Estimated by a model fitted to DFT

Crystal, Symmetry, System, Method, Result
C, Fd-3m, P on C's site next to interstitial Cu, estimated HSE06 hybrid DFT, "binding energy Eb (neutral pair from neutral constituents, positive = bound) 2.23 eV"
3C-SiC, F-43m, Au on C's site next to N on Si's site, ML-predicted HSE06 hybrid DFT, "binding energy Eb (Au_{C}⁰ + N_{Si}⁺¹ -> (Au_{C}–N_{Si})⁺¹, positive = bound) 2.17 eV"
diamond cubic Si, Fd-3m, Pt on Si's site next to interstitial N, surrogate HSE06 hybrid DFT, "binding energy Eb (p-type limit, EF = Ev, positive = bound) 0.87 eV"
hafnon (HfSiO4), -, interstitial Na atom complexed with an interstitial vanadium atom, ML-HSE06 hybrid DFT, "binding energy Eb (Na_{i}⁻¹ + vanadium_{i}⁰ -> (Na_{i}–vanadium_{i})⁻¹, positive = bound) 1.57 eV"
ordered Hf0.5Zr0.5O2, Pc, "Ge–Ta complex (Ge_{Zr}–Ta_{Zr}), an ordered alloy", ML-predicted HSE06 hybrid DFT, "binding energy Eb (Ge_{Zr}⁻² + Ta_{Zr}⁰ -> (Ge_{Zr}–Ta_{Zr})⁻², positive = bound) 0.16 eV"
hexagonal La2O3, -, Mg–Cr complex (Mg_{La}–Cr_{i}), ML-predicted HSE06 hybrid DFT, "binding energy Eb (Mg_{La}⁻¹ + Cr_{i}⁺² -> (Mg_{La}–Cr_{i})⁺¹, positive = bound) 1.15 eV"
β-Ga2O3, C2/m, Zr on Ga's site next to interstitial Na, ML-predicted HSE06 hybrid DFT, "binding energy Eb (EF = Ev + Eg/2, positive = bound) -0.34 eV"
Si2N2O, Cmc21, C on N's site next to interstitial Cl, surrogate HSE06 hybrid DFT, "binding energy Eb (n-type limit, EF = Ec, positive = bound) -0.52 eV"
cubic Y2O3, Ia-3, Li–Cu complex (Li_{Y}–Cu_{i}), estimated HSE06 hybrid DFT, "binding energy Eb (Li_{Y}⁰ + Cu_{i}⁺² -> (Li_{Y}–Cu_{i})⁺², positive = bound) 1.53 eV"
monoclinic ZrO2, P21/c, interstitial H next to interstitial N, ML-HSE06 hybrid DFT, "binding energy Eb (H_{i}⁻¹ + N_{i}⁻² -> (H_{i}–N_{i})⁻³, positive = bound) -0.13 eV"
rutile TiO2, -, Si–vacancy complex (Si_{Ti}–v_{O}), ML-predicted HSE06 hybrid DFT, "binding energy Eb (Si_{Ti}⁰ + v_{O}⁺¹ -> (Si_{Ti}–v_{O})⁺¹, positive = bound) -0.02 eV"
monoclinic HfO2, P21/c, Ba on Hf's site next to La on Hf's site, surrogate HSE06 hybrid DFT, "binding energy Eb (Ba_{Hf}⁰ + La_{Hf}⁻¹ -> (Ba_{Hf}–La_{Hf})⁻¹, positive = bound) 0.5 eV"
bixbyite In2O3, -, In–Cl complex (In_{O}–Cl_{i}), ML-estimated HSE06 hybrid DFT, "binding energy Eb (In_{O}⁺⁵ + Cl_{i}⁺¹ -> (In_{O}–Cl_{i})⁺⁶, positive = bound) -1.02 eV"
molybdenite (MoS2), P63/mmc, F–Sr complex (F_{S}–Sr_{Mo}), ML-estimated HSE06 hybrid DFT, "binding energy Eb (neutral pair from neutral constituents, positive = bound) 2.24 eV"
zinc blende GaP, -, Mo–Se complex (Mo_{Ga}–Se_{P}), ML-estimated HSE06 hybrid DFT, "binding energy Eb (Mo_{Ga}⁻¹ + Se_{P}⁺¹ -> (Mo_{Ga}–Se_{P})⁰, positive = bound) 0.82 eV"
theta-Al2O3, -, Ag–Lu complex (Ag_{Al}–Lu_{Al}), ML-predicted HSE06 hybrid DFT, "binding energy Eb (Ag_{Al}⁻¹ + Lu_{Al}⁰ -> (Ag_{Al}–Lu_{Al})⁻¹, positive = bound) 0.22 eV"
h-BN, P63/mmc, Lu on B's site next to Zn on B's site, ML-HSE06 hybrid DFT, "binding energy Eb (p-type limit, EF = Ev, positive = bound) 0.98 eV"
2H-WS2, -, Si–Ta complex (Si_{W}–Ta_{W}), surrogate HSE06 hybrid DFT, "binding energy Eb (Si_{W}⁻¹ + Ta_{W}⁻¹ -> (Si_{W}–Ta_{W})⁻², positive = bound) -0.47 eV"
alpha-quartz GeO2, P3121, Fe on Ge's site next to N on O's site, ML-estimated HSE06 hybrid DFT, "binding energy Eb (Fe_{Ge}⁻¹ + N_{O}⁻¹ -> (Fe_{Ge}–N_{O})⁻², positive = bound) -1.09 eV"
cubic ZnSe, -, Ca–Cr complex (Ca_{Zn}–Cr_{i}), surrogate HSE06 hybrid DFT, "binding energy Eb (Ca_{Zn}⁰ + Cr_{i}⁺² -> (Ca_{Zn}–Cr_{i})⁺², positive = bound) 0.21 eV"
hexagonal GaN, -, Ge–P complex (Ge_{Ga}–P_{Ga}), ML-predicted HSE06 hybrid DFT, "binding energy Eb (neutral pair from neutral constituents, positive = bound) 0.27 eV"
α-quartz SiO2, P3221, Mg–vacancy complex (Mg_{Si}–v_{Si}), surrogate HSE06 hybrid DFT, "binding energy Eb (Mg_{Si}⁻¹ + v_{Si}⁰ -> (Mg_{Si}–v_{Si})⁻¹, positive = bound) 2.79 eV"
InGaZnO4, P2/m, "As on O's site next to F on O's site, an ordered alloy", estimated HSE06 hybrid DFT, "binding energy Eb (n-type limit, EF = Ec, positive = bound) 0.65 eV"
GaSb-I, -, S–Zn complex (S_{Sb}–Zn_{Ga}), estimated HSE06 hybrid DFT, "binding energy Eb (neutral pair from neutral constituents, positive = bound) 1.27 eV"
wurtzite AlN, P63mc, Mn–Ta complex (Mn_{Al}–Ta_{Al}), ML-HSE06 hybrid DFT, "binding energy Eb (Mn_{Al}⁺¹ + Ta_{Al}⁺² -> (Mn_{Al}–Ta_{Al})⁺³, positive = bound) -0.86 eV"
β-Si3N4, P63/m, "P on Si's site next to interstitial vanadium (V, which isn't a vacancy)", ML-estimated HSE06 hybrid DFT, "binding energy Eb (neutral pair from neutral constituents, positive = bound) 3.15 eV"
wurtzite ZnO, -, In–Mg complex (In_{Zn}–Mg_{Zn}), ML-HSE06 hybrid DFT, "binding energy Eb (p-type limit, EF = Ev, positive = bound) -0.01 eV"
MgO, Fm-3m, B on Mg's site next to Nb on Mg's site, ML-estimated HSE06 hybrid DFT, "binding energy Eb (p-type limit, EF = Ev, positive = bound) -0.15 eV"
zinc blende CdTe, F-43m, Al–Cl complex (Al_{Cd}–Cl_{Te}), ML-estimated HSE06 hybrid DFT, "binding energy Eb (Al_{Cd}⁺¹ + Cl_{Te}⁺¹ -> (Al_{Cd}–Cl_{Te})⁺², positive = bound) -0.28 eV"
diamond-cubic Ge, Fd-3m, Bi–Fe complex (Bi_{Ge}–Fe_{Ge}), estimated HSE06 hybrid DFT, "binding energy Eb (Bi_{Ge}⁺¹ + Fe_{Ge}⁰ -> (Bi_{Ge}–Fe_{Ge})⁺¹, positive = bound) 0.22 eV"